These calculated values have been blurred a little, so none is exact

approximate DFT-HSE06 run on cubic scandium(III) oxide (No. 206), complex of Mg incorporated on the Sc sublattice and Zr incorporated on the Sc sublattice (Mg(Sc)–Zr(Sc)) finished: binding energy (positive if they attract) (Mg_Sc(-1) + Zr_Sc(+1) → Mg_Sc–Zr_Sc(0)) = 0.2 eV
approximate DFT-HSE06 run on monoclinic ordered Hf₀.₅Zr₀.₅O₂ (No. 7), complex of C incorporated on the O sublattice and the O vacancy (C(O)–V(O)), ordered alloy structure (remark: the host may rearrange around C_O–v_O(+8); C_O–v_O(+8) may not be converged; the host may rearrange around C_O–v_O(+6); C_O–v_O(+6) may not be converged) finished: transition level above valence band (+8/+6) = 1.85 eV
approximate DFT-HSE06 run on α-tin(II) oxide (No. 129), complex of Na incorporated on the Sn sublattice and an interstitial H atom (Na(Sn)–Hᵢ) finished: binding energy (positive if they attract) (between neutral defects) = 1.29 eV
approximate DFT-r2SCAN run on AlN (P63mc), K migration by the interstitial mechanism, wurtzite, charge +1 (remark: r2SCAN's barrier changed by +0.34 eV from the smaller supercell to the larger, so it may not be converged in the cell's size) finished: migration barrier (within the (0 0 1) plane) = 0.73 eV
approximate DFT-HSE06 run on baddeleyite (zirconium oxide), complex of Cl incorporated on the O sublattice and Hf incorporated on the Zr sublattice (Cl(O)–Hf(Zr)) finished: binding energy (positive if they attract) (between neutral defects) = -0.7 eV
approximate DFT-HSE06 run on zinc-blende InP (F-43m), Be on In's site next to interstitial H finished: binding energy (positive if they attract) (Fermi level at mid-gap) = 0.89 eV
approximate DFT-HSE06 run on gallium mononitride (GaN), complex of an interstitial H atom and interstitial N (Hᵢ–Nᵢ) finished: binding energy (positive if they attract) (H_i(+1) + N_i(0) → H_i–N_i(+1)) = 1.57 eV
approximate DFT-HSE06 run on h-boron nitride, complex of Be incorporated on the B sublattice and Be incorporated on the B sublattice (Be(B)–Be(B)) finished: transition level above valence band (+1/0) = -0.09 eV
approximate DFT-HSE06 run on bixbyite indium sesquioxide (No. 206), complex of Al incorporated on the In sublattice and an interstitial H atom (Al(In)–Hᵢ) finished: binding energy (positive if they attract) (Fermi level at the host's own trapped hole's level) = -0.33 eV
approximate DFT-HSE06 run on 4H-carborundum, complex of P incorporated on the C sublattice and an interstitial F atom (P(C)–Fᵢ) finished: binding energy (positive if they attract) (between neutral defects) = 3.55 eV
approximate DFT-HSE06 run on α-quartz germanium oxide (No. 152), O-vacancy-assisted migration of O-site S, +2 charge state finished: migration barrier (along [0 0 1]) = 2.68 eV
approximate DFT-HSE06 run on gallium(III) antimonide (GaSb), complex of Si incorporated on the Sb sublattice and Si incorporated on the Sb sublattice (Si(Sb)–Si(Sb)) finished: binding energy (positive if they attract) (Si_Sb(-1) + Si_Sb(-1) → Si_Sb–Si_Sb(-2)) = -0.45 eV